Approximate values from a learned model for possibly hypothetical materials:

Within ML-r2SCAN, CaPdPtBa$_{5}$ in Imm2 is found to have a mean imaginary part of the interband dielectric function from 800 to 2500 nm of 26.3.
Within ML-r2SCAN, LaIr$_{2}$Pt in Pn$\bar{3}$ is found to have an electronic density of states at the Fermi level N(E$_{F}$) of 0.550 per eV per atom.
Within ML-r2SCAN, Ce$_{2}$Tl in P6$_{3}$/mmc is found to have an imaginary part of the interband dielectric function at 1.5 eV of 27.2.
Within ML-HSE06, a (0001)-oriented Li$_{2}$Mg$_{4}$SnTe$_{3}$Se$_{4}$ surface in R$\bar{3}$ (from the bulk band edges) is found to have a CBM depth below vacuum of 4.41 eV.
Within ML-r2SCAN, GdSc$_{2}$MgO in P4/mmm is found to have a bulk modulus under hydrostatic loading of 79 GPa.
Within ML-HSE06, the O vacancy in Tl$_{2}$SrAs$_{2}$O$_{7}$ in R$\bar{3}$m (remark: further charges may be stable) is found to have an E$_{CBM}$ - E(0/-) of 0.80 eV.
Fe$_{2}$W$_{3}$O$_{12}$ in P$\bar{1}$ was studied in ML-r2SCAN+U+rVV10, where its maximum magnetic moment on an individual atom equals 4.0 μ_B.
Within ML-r2SCAN+rVV10, Mg$_{2}$CdSe$_{3}$ in P$\bar{3}$1m is found to have a width of the widest forbidden frequency range between phonon bands of 2 cm^-1.
CsRb$_{5}$Br$_{6}$ in C2/m was studied in ML-r2SCAN, where its non-SOC r2SCAN band gap equals 5.01 eV.
Zn5TeS4 in I-4m2 was studied in ML-r2SCAN with independent particles and HSE06's gap, where its Abbe value equals 14.2.
Within ML-r2SCAN, Pt$_{3}$AuSi in P$\bar{3}$ is found to have a Pugh's ratio B/G of 4.78.
Ag$_{5}$Ga$_{7}$ in Pmm2 was studied in ML-r2SCAN, where its position of the lowest plasmon resonance equals 12.1 eV.